{"compound": "monoclinic DyCo2B2", "space_group": "#15", "method": "ML-r²SCAN", "plasma frequency [eV]": 2.71}
{"compound": "tetragonal Hf5Ge28SbIr9", "space_group": "#139", "method": "ML-r²SCAN", "plasma frequency [eV]": 2.43}
{"compound": "cubic PrIrH3", "space_group": "#221", "method": "ML-r²SCAN", "plasma frequency [eV]": 5.67}
{"compound": "Ca2MgZn", "space_group": "P4/mmm", "method": "ML-r²SCAN", "plasma frequency [eV]": 5.50}
{"compound": "tetragonal Yb4Y7ScAg8", "space_group": "#139", "method": "ML-r²SCAN", "plasma frequency [eV]": 2.97}
{"compound": "cubic InTaSnRu", "space_group": "#216", "method": "ML-r²SCAN", "plasma frequency [eV]": 2.23}
{"compound": "orthorhombic Mg2Ti2Ni3Bi8", "space_group": "#44", "method": "ML-r2SCAN+rVV10", "plasma frequency [eV]": 2.78}
{"compound": "Y8Si3SeS4", "space_group": "R-3m", "method": "ML-r²SCAN", "plasma frequency [eV]": 3.58}
{"compound": "orthorhombic TcMo", "space_group": "#59", "method": "ML-r²SCAN", "plasma frequency [eV]": 7.12}
{"compound": "orthorhombic Hf2Co5SiB2", "space_group": "#65", "method": "ML-r²SCAN", "plasma frequency [eV]": 2.91}
{"compound": "LaRuNF", "space_group": "P-3m1", "method": "ML-r²SCAN", "plasma frequency [eV]": 2.81}
{"compound": "Ca2Mg15Ag2Rh", "space_group": "R-3m", "method": "ML-r²SCAN", "plasma frequency [eV]": 4.25}
{"compound": "monoclinic V5S8", "space_group": "#12", "method": "ML-r²SCAN", "plasma frequency [eV]": 0.73}
{"compound": "tetragonal Mn2Ga2Fe2O", "space_group": "#119", "method": "ML-r²SCAN", "plasma frequency [eV]": 2.95}
{"compound": "monoclinic SrMgIn2Ga2", "space_group": "#6", "method": "ML-r²SCAN", "plasma frequency [eV]": 3.28}
{"compound": "orthorhombic Sc5MgPt4", "space_group": "#65", "method": "ML-r²SCAN", "plasma frequency [eV]": 4.57}
{"compound": "hexagonal Mg12Cu2Ag13Pd6Au2", "space_group": "#187", "method": "ML-r²SCAN", "plasma frequency [eV]": 6.10}
{"compound": "cubic NbRhCu4", "space_group": "#216", "method": "ML-r²SCAN", "plasma frequency [eV]": 2.42}
{"compound": "tetragonal Ac6AgBi8S8", "space_group": "#123", "method": "ML-r2SCAN+rVV10", "plasma frequency [eV]": 4.29}
{"compound": "rhombohedral AuNi9In2", "space_group": "#166", "method": "ML-r²SCAN", "plasma frequency [eV]": 4.12}
{"compound": "hexagonal Rh3Sn2Si", "space_group": "#189", "method": "ML-r²SCAN", "plasma frequency [eV]": 4.61}
{"compound": "monoclinic Y6Al6PdPt", "space_group": "#12", "method": "ML-r²SCAN", "plasma frequency [eV]": 2.40}
{"compound": "orthorhombic CoRh14Ga", "space_group": "#38", "method": "ML-r²SCAN", "plasma frequency [eV]": 3.65}
{"compound": "Ba3ScV2O9", "space_group": "P-3m1", "method": "ML-r2SCAN+U", "plasma frequency [eV]": 1.26}
{"compound": "monoclinic Ba3Ag4SnS8", "space_group": "#10", "method": "ML-r²SCAN", "plasma frequency [eV]": 2.08}
{"compound": "rhombohedral Na2TaWO6", "space_group": "#155", "method": "ML-r²SCAN", "plasma energy in r2SCAN [eV]": 3.27}
{"compound": "hexagonal Mg14InSe", "space_group": "#187", "method": "ML-r²SCAN", "plasma frequency [eV]": 4.86}
{"compound": "monoclinic Ca2AgRh", "space_group": "#11", "method": "ML-r²SCAN", "plasma frequency [eV]": 2.45}
{"compound": "tetragonal LaTi4Al4", "space_group": "#137", "method": "ML-r²SCAN", "plasma frequency [eV]": 1.82}
{"compound": "hexagonal Hf2CPo", "space_group": "#194", "method": "ML-r²SCAN", "plasma frequency [eV]": 4.05}
{"compound": "YNb2Ni9", "space_group": "Cmcm", "method": "ML-r²SCAN", "plasma frequency [eV]": 2.55}
{"compound": "cubic Rb3ScNbIn2Bi7", "space_group": "#216", "method": "ML-r2SCAN+rVV10", "plasma frequency [eV]": 1.92}